Estimates from a network trained on simulations for materials that may not exist.

When a-Al$_{0.75}$Zr$_{0.21}$Ti$_{0.04}$O$_{1.625}$ is calculated with ML-r²SCAN with HSE06's shift (remark: a learned potential made the glass; this method failed a lab check), the estimated Tauc optical gap is 4.65 eV.